Machine-learning estimates, not calculations

- orthorhombic SrBi2Ta2O9(110)/orthorhombic BaPdS2(110): estimated r²SCAN+rVV10 work of separation (WoS) 0.9 J m⁻²